Surrogate-model predictions

Formula	Space group	System	Theory	Remark	Result
m-hafnium oxide	-	Na-Si pair (Na_Hf–Si_Hf)	estimated hybrid DFT (HSE06)	shallow levels aren't counted	(0/-1) thermodynamic transition level above the valence band edge 0.9 eV
wurtzite GaN	P63mc	Sc on Ga's site next to interstitial Cl	ML-hybrid DFT (HSE06)	shallow levels aren't counted	(+1/0) thermodynamic transition level above the valence band edge 2.29 eV
α-Al2O3	R-3c	Fe on Al's site next to Mg on Al's site	ML-predicted hybrid DFT (HSE06)	shallow levels aren't counted	(+2/+1) thermodynamic transition level above the valence band edge 0.16 eV
cubic scandium oxide	-	C-In pair (C_O–In_Sc)	ML-predicted hybrid DFT (HSE06)	shallow levels aren't counted	(+4/+2) thermodynamic transition level above the valence band edge 2.69 eV
wurtzite BeO	P63mc	B on Be's site next to Si on O's site	estimated hybrid DFT (HSE06)	shallow levels aren't counted	(+5/+4) thermodynamic transition level above the valence band edge 1.65 eV
cubic yttrium oxide	-	As-In pair (As_O–In_Y)	ML-predicted hybrid DFT (HSE06)	shallow levels aren't counted	(+2/+1) thermodynamic transition level above the valence band edge 2.06 eV
indium phosphide (InP)	-	Hf-Ni pair (Hf_In–Ni_i)	surrogate hybrid DFT (HSE06)	shallow levels aren't counted	(+2/+1) thermodynamic transition level above the valence band edge 0.05 eV
cadmium telluride (CdTe)	-	Mo-Ti pair (Mo_Cd–Ti_Cd)	surrogate hybrid DFT (HSE06)	shallow levels aren't counted	(+2/+1) thermodynamic transition level above the valence band edge 0.78 eV
hafnon (hafnium silicate)	-	Re-Y pair (Re_Hf–Y_Hf)	ML-predicted hybrid DFT (HSE06)	shallow levels aren't counted	(0/-1) thermodynamic transition level above the valence band edge 4.28 eV
baddeleyite (zirconia)	-	In-N pair (In_Zr–N_i)	surrogate hybrid DFT (HSE06)	shallow levels aren't counted	(-2/-3) thermodynamic transition level above the valence band edge 3.78 eV
monoclinic gallium oxide	-	Fe-Si pair (Fe_Ga–Si_Ga)	ML-hybrid DFT (HSE06)	shallow levels aren't counted	(+1/0) thermodynamic transition level above the valence band edge 3.34 eV
aluminum nitride (AlN)	-	Li-Be pair (Li_Al–Be_i)	ML-estimated hybrid DFT (HSE06)	shallow levels aren't counted	(+1/0) thermodynamic transition level above the valence band edge 0.72 eV
4H-silicon carbide	P63mc	Be-Ru pair (Be_Si–Ru_Si)	ML-hybrid DFT (HSE06)	shallow levels aren't counted	(0/-1) thermodynamic transition level above the valence band edge 1.68 eV
sinoite (disilicon dinitride oxide)	-	Cl-Li pair (Cl_i–Li_i)	ML-predicted hybrid DFT (HSE06)	shallow levels aren't counted	(0/-2) thermodynamic transition level above the valence band edge 5.5 eV
rutile germanium dioxide	P42/mnm	Na-vacancy pair (Na_Ge–Vac_O)	ML-predicted hybrid DFT (HSE06)	shallow levels aren't counted	(0/-1) thermodynamic transition level above the valence band edge 1.05 eV
α-quartz SiO2	P3221	C on Si's site next to Li on Si's site	estimated hybrid DFT (HSE06)	shallow levels aren't counted	(-1/-2) thermodynamic transition level above the valence band edge 3.74 eV
magnesium oxide (MgO)	-	C-Ga pair (C_Mg–Ga_Mg)	ML-estimated hybrid DFT (HSE06)	shallow levels aren't counted	(-1/-2) thermodynamic transition level above the valence band edge 5.27 eV
ordered Hf0.5Zr0.5O2	Pc	B-Fe pair (B_Hf–Fe_Zr), an ordered alloy	ML-hybrid DFT (HSE06)	shallow levels aren't counted	(-2/-3) thermodynamic transition level above the valence band edge 3.32 eV
zinc-blende Si0.5Ge0.5	-	Au-F pair (Au_Ge–F_i), an ordered alloy	estimated hybrid DFT (HSE06)	shallow levels aren't counted	(+1/0) thermodynamic transition level above the valence band edge 0.13 eV
alpha-tin monoxide	P4/nmm	As-S pair (As_Sn–S_O)	estimated hybrid DFT (HSE06)	shallow levels aren't counted	(+1/-1) thermodynamic transition level above the valence band edge 0.45 eV
hexagonal La2O3	P-3m1	C on O's site next to interstitial Li	ML-predicted hybrid DFT (HSE06)	shallow levels aren't counted	(+1/0) thermodynamic transition level above the valence band edge 2.97 eV
h-boron nitride	-	As-H pair (As_N–H_i)	estimated hybrid DFT (HSE06)	shallow levels aren't counted	(0/-1) thermodynamic transition level above the valence band edge 3.31 eV
InGaZnO4	P2/m	Si on Ga's site next to Sr on Ga's site, an ordered alloy	ML-hybrid DFT (HSE06)	shallow levels aren't counted	(+2/+1) thermodynamic transition level above the valence band edge 0.14 eV
diamond (carbon)	-	Be-Bi pair (Be_C–Bi_C)	ML-predicted hybrid DFT (HSE06)	shallow levels aren't counted	(0/-1) thermodynamic transition level above the valence band edge 2.68 eV
molybdenite (molybdenum disulfide)	P63/mmc	Ga-Y pair (Ga_Mo–Y_Mo)	ML-hybrid DFT (HSE06)	shallow levels aren't counted	(-2/-3) thermodynamic transition level above the valence band edge 1.09 eV
diamond cubic Si	Fd-3m	Ag on Si's site next to Au on Si's site	estimated hybrid DFT (HSE06)	shallow levels aren't counted	(0/-1) thermodynamic transition level above the valence band edge 0.69 eV
germanium (Ge)	-	F-Fe pair (F_Ge–Fe_i)	ML-predicted hybrid DFT (HSE06)	shallow levels aren't counted	(+1/0) thermodynamic transition level above the valence band edge 0.41 eV
2H-tungsten diselenide	-	Ca-Fe pair (Ca_W–Fe_i)	ML-predicted hybrid DFT (HSE06)	shallow levels aren't counted	(+1/0) thermodynamic transition level above the valence band edge 0.17 eV
wurtzite OZn	P6$_3$mc	complex of the Zn self-interstitial and a B dopant on a Zn site	ML-predicted hybrid DFT (HSE06)	shallow levels aren't counted	(+3/+1) thermodynamic transition level above the valence band edge 2.01 eV
rhombohedral lanthanum aluminate	-	W-H pair (W_La–H_i)	surrogate hybrid DFT (HSE06)	shallow levels aren't counted	(0/-1) thermodynamic transition level above the valence band edge 4.15 eV